Estimated by a model fitted to DFT

compound, functional, remark, interfacial work of separation [J/m²]
hexagonal HfB2(0001)/tetragonal Mo5Si3(101) interface, ML-estimated r2SCAN+rVV10, -, 4.93
orthorhombic PtSi(100)/hexagonal HfB2(10-11) interface, ML-estimated r2SCAN+rVV10, -, 3.18
tetragonal W2B(001)/trigonal NiTe2(0001) interface, ML-estimated r2SCAN+rVV10, -, 2.76
cubic K2PdCl6(111)/hexagonal ZnO(0001)B interface, ML-estimated r2SCAN+rVV10, -, 1.23
rhombohedral GaF3(01-12)/monoclinic TaON(100) interface, ML-estimated r2SCAN+rVV10, -, 1.96
Fm-3m Ir(100) on F-43m NdPdBi(110), ML-estimated r2SCAN+rVV10, this method failed a lab check: work of separation, 3.48
hexagonal Ti2GaC(0001)/hexagonal Ni3N(10-11) interface, ML-estimated r2SCAN+rVV10, -, 4.72
Cu3Au(111) on top of rock salt-type BaO(110), ML-estimated r2SCAN+rVV10, this method failed a lab check: a work of adhesion's change between two substrates, 1.13
A15 Nb3Te(111)/hexagonal LiPd(0001) interface, ML-estimated r2SCAN+rVV10, -, 3.56
Hf(0001) on KBr(001) (rock salt structure), ML-estimated r2SCAN+rVV10, this method failed a lab check: a work of adhesion's change between two substrates, 0.51
rhombohedral Ga3PO7(11-20)/cubic KBr(100) interface, ML-estimated r2SCAN+rVV10, -, 1.13
orthorhombic NbB(010)/rhombohedral BaSnF6(11-20) interface, ML-estimated r2SCAN+rVV10, this method failed a lab check: work of separation, 2.66
TiAl(101) on top of ilmenite-type ZnTiO3(10−14), ML-estimated r2SCAN+rVV10, this method failed a lab check: a work of adhesion's change between two substrates, 2.15
cubic LaRh2(111)/rhombohedral PdCoO2(0001) interface, ML-estimated r2SCAN+rVV10, -, 4.16
trigonal SrMg2As2(0001)/ε-GaSe(0001) interface, ML-estimated r2SCAN+rVV10, -, 0.34
β-TeO3(01-12)/perovskite YCrO3(100) interface, ML-estimated r2SCAN+rVV10, -, 2.66